Compound; Method; Remark; W_sep [J/m²]
SrO-terminated SrTiO3(001) covered by Ru(0001); ML-r2SCAN+rVV10; this method failed a lab check; 0.88
AlF3(11−20) covered by V(110); ML-r2SCAN+rVV10; this method failed a lab check; 1.05
YVO4(100) covered by Cu(111); ML-r2SCAN+rVV10; this method failed a lab check; 0.71
Ir(111) on TaN-ended Ta2N(10−11) (ε-Fe2N structure); ML-r2SCAN+rVV10; this method failed a lab check; 3.78
YAlO3(001) covered by Al(001); ML-r2SCAN+rVV10; this method failed a lab check; 1.37
Rh(001) on TiSi-ended Ti5Si3(10−11) (Mn5Si3 structure); ML-r2SCAN+rVV10; this method failed a lab check; 5.32
Pd(111) on PtSi(111) (MnP structure); ML-r2SCAN+rVV10; this method failed a lab check; 3.60
ZnTiO3(0001) covered by Ni(001); ML-r2SCAN+rVV10; this method failed a lab check; 1.49
Pb(001) on Mo2N(100) (anti-anatase structure); ML-r2SCAN+rVV10; this method failed a lab check; 1.68
Ni(111) on ZnO(10−10) (wurtzite structure); ML-r2SCAN+rVV10; this method failed a lab check; 1.86
B-terminated HfB2(0001) covered by Zn(0001); ML-r2SCAN+rVV10; this method failed a lab check; 2.44
Au(001) on Ti2N(111) (anti-rutile structure); ML-r2SCAN+rVV10; this method failed a lab check; 2.93
Pb(001) on Pd2Si(11−21) (Fe2P structure); ML-r2SCAN+rVV10; this method failed a lab check; 1.55
TiN(001) on Ta2Si(112) (CuAl2 structure); ML-r2SCAN+rVV10; this method failed a lab check; 2.49
O-terminated PtCoO2(0001) covered by Al(111); ML-r2SCAN+rVV10; this method failed a lab check; 3.98
Al-terminated LiAlO2(101) covered by Mg(0001); ML-r2SCAN+rVV10; this method failed a lab check; 1.35
SrHfO3(001) covered by Pb(111); ML-r2SCAN+rVV10; this method failed a lab check; 0.59
LaInO3(001) covered by RuAl(110); ML-r2SCAN+rVV10; this method failed a lab check; 2.09
Cr(110) on B-ended YB2(0001) (aluminium diboride structure); ML-r2SCAN+rVV10; this method failed a lab check; 5.94
KTaO3(110) covered by NiAl(110); ML-r2SCAN+rVV10; this method failed a lab check; 0.95
Nb2O5(111) covered by Ti(0001); ML-r2SCAN+rVV10; this method failed a lab check; 3.93
Pt(001) on TaB(111) (CrB structure); ML-r2SCAN+rVV10; this method failed a lab check; 5.23
SnO2(100) covered by W(110); ML-r2SCAN+rVV10; this method failed a lab check; 3.65
Al(111) on Hf-ended SrHfO3(101) (orthorhombic perovskite structure); ML-r2SCAN+rVV10; this method failed a lab check; 1.24
NaTaO3(120) covered by Zn(0001); ML-r2SCAN+rVV10; this method failed a lab check; 0.42
LiYF4(112) covered by Cu(111); ML-r2SCAN+rVV10; this method failed a lab check; 0.44
BeAl2O4(101) covered by Ru(0001); ML-r2SCAN+rVV10; this method failed a lab check; 1.50
Ti-terminated PbTiO3(100) covered by Mg(0001); ML-r2SCAN+rVV10; this method failed a lab check; 1.20
polar orthorhombic hafnia-structured ZrO2(210) covered by Zr(0001); ML-r2SCAN+rVV10; this method failed a lab check; 2.13
polar orthorhombic hafnia-structured HfO2(110) covered by Fe(110); ML-r2SCAN+rVV10; this method failed a lab check; 2.01
RuO2(101) covered by La(111); ML-r2SCAN+rVV10; this method failed a lab check; 4.67
Cd(0001) on Ta-ended TaB2(0001) (aluminium diboride structure); ML-r2SCAN+rVV10; this method failed a lab check; 2.90